Machine-learning estimates, not calculations

1. R-3m Ti5Al2C3(0001) grown on Pm-3m Cu3Au(110): ML-r2SCAN+rVV10 W_sep 3.97 J/m²
2. P42/mnm MoO2(101) grown on P21/m HfSe3(001): ML-r2SCAN+rVV10 (remark: this method failed a lab check: work of separation) W_sep 0.79 J/m²
3. P-3m1 HfS2(0001) grown on Pnma Sr2Si(010): ML-r2SCAN+rVV10 W_sep 1.05 J/m²
4. C2/m TaTe2(20-1) on R-3m Ba3P2O8(0001): ML-r2SCAN+rVV10 (remark: this method failed a lab check: work of separation) W_sep 0.32 J/m²
5. Pnma Ni3B(001) grown on Fm-3m Ag(100): ML-r2SCAN+rVV10 W_sep 2.75 J/m²
6. Fd-3m MgAl2O4(110) on P-4m2 CdZnTe2(100) [zincblende (110)]: ML-r2SCAN+rVV10 W_sep 0.47 J/m²
7. Cmcm CaAg(010) on Fm-3m Co2FeAl(111): ML-r2SCAN+rVV10 W_sep 2.35 J/m²
8. P2/c InNbO4(010) grown on R-3m Ge4As2Te7(0001): ML-r2SCAN+rVV10 W_sep 0.43 J/m²
9. F-43m CuI(110) grown on I-43d Bi4Ge3O12(110): ML-r2SCAN+rVV10 W_sep 0.42 J/m²
10. Pd(111)/Zr-terminated Zr2SnC(0001) (211 MAX type): ML-r2SCAN+rVV10 (remark: this method has passed no lab check, and failed one on pairs that react) W_sep 5.25 J/m²
11. F-43m ZnS(110) grown on Pnma LaFeO3(100): ML-r2SCAN+rVV10 W_sep 1.24 J/m²
12. Pnma Pt2Ge3(100) grown on F-43m YNiBi(110): ML-r2SCAN+rVV10 (remark: this method failed a lab check: work of separation) W_sep 2.29 J/m²